Neural-network predictions for possibly hypothetical materials:

With ML-r2SCAN, we obtain for amorphous Sb21Si32Se47 (remark: a learned potential made the glass) an ε(0) of 11.

Calculations on amorphous tin-arsenic-tellurium (10 at.% Sn, 55 at.% As and 35 at.% Te) with ML-r2SCAN (remark: a learned potential made the glass) yield an ε(0) of 28.

Calculations on amorphous Si74W14Fe12 oxide with ML-r2SCAN (remark: a learned potential made the glass) yield an ε(0) of 5.0.

With ML-r2SCAN, we obtain for amorphous Ti/W-doped SiO<sub>2</sub> (9 cation % Ti and 3 cation % W) (remark: a learned potential made the glass) an ε(0) of 4.3.

With ML-r2SCAN, we obtain for a-Zr-Ta-Hf-O (cation ratio Zr:Ta:Hf = 40:37:23) (remark: a learned potential made the glass) an ε(0) of 21.

Calculations on amorphous gallium-indium-germanium-tellurium (41 at.% Ga, 25 at.% In, 18 at.% Ge and 16 at.% Te) with ML-r2SCAN (remark: a learned potential made the glass) yield an ε(0) of 26.

Calculations on amorphous zirconium-phosphorus-selenium (42 at.% Zr, 6 at.% P and 52 at.% Se) with ML-r2SCAN (remark: a learned potential made the glass) yield an ε(0) of 21.

With ML-r2SCAN, we obtain for amorphous germanium-selenium-sulfur (13 at.% Ge, 52 at.% Se and 35 at.% S) (remark: a learned potential made the glass) an ε(0) of 6.5.

Calculations on amorphous Si66Li34 oxide with ML-r2SCAN (remark: a learned potential made the glass) yield an ε(0) of 5.4.

Calculations on amorphous indium-antimony-tellurium-sulfur (5 at.% In, 19 at.% Sb, 39 at.% Te and 37 at.% S) with ML-r2SCAN (remark: a learned potential made the glass) yield an ε(0) of 29.

With ML-r2SCAN, we obtain for amorphous Ge61Se39 oxide (remark: a learned potential made the glass) an ε(0) of 6.9.

Calculations on amorphous Ta57La23Fe20 oxide with ML-r2SCAN (remark: a learned potential made the glass) yield an ε(0) of 20.

Calculations on a-Zn-Zr-In-Ga-O (cation ratio Zn:Zr:In:Ga = 33:27:22:18) with ML-r2SCAN (remark: a learned potential made the glass) yield an ε(0) of 17.

Calculations on amorphous Si89Ba7Zr4 oxide with ML-r2SCAN (remark: a learned potential made the glass) yield an ε(0) of 4.9.

Calculations on amorphous Nb50B25Zn22Sb3 oxide with ML-r2SCAN (remark: a learned potential made the glass) yield an ε(0) of 16.

With ML-r2SCAN, we obtain for amorphous Ge50Se41S9 (remark: a learned potential made the glass) an ε(0) of 20.

With ML-r2SCAN, we obtain for a-Na-Nb-Si-O (cation ratio Na:Nb:Si = 43:33:24) (remark: a learned potential made the glass) an ε(0) of 10.

Calculations on a-(Ti<sub>0.58</sub>Ge<sub>0.42</sub>)O<sub>2</sub> with ML-r2SCAN (remark: a learned potential made the glass) yield an ε(0) of 15.

With ML-r2SCAN, we obtain for amorphous zirconium-tellurium-sulfur (17 at.% Zr, 56 at.% Te and 27 at.% S) (remark: a learned potential made the glass) an ε(0) of 26.

With ML-r2SCAN, we obtain for a-Zr<sub>35.2</sub>B<sub>3.9</sub>O<sub>29.8</sub>N<sub>31</sub> (remark: a learned potential made the glass) an ε(0) of 28.

Calculations on a-Ta-Hf-Zr-Zn-O (cation ratio Ta:Hf:Zr:Zn = 46:23:22:9) with ML-r2SCAN (remark: a learned potential made the glass) yield an ε(0) of 20.

Calculations on amorphous La-doped Ta<sub>2</sub>O<sub>5</sub> (18 cation % La) with ML-r2SCAN (remark: a learned potential made the glass) yield an ε(0) of 20.

Calculations on amorphous germanium-antimony-tellurium-selenium (43 at.% Ge, 7 at.% Sb, 9 at.% Te and 41 at.% Se) with ML-r2SCAN (remark: a learned potential made the glass) yield an ε(0) of 23.

Calculations on amorphous germanium-antimony-selenium (51 at.% Ge, 19 at.% Sb and 30 at.% Se) with ML-r2SCAN (remark: a learned potential made the glass) yield an ε(0) of 25.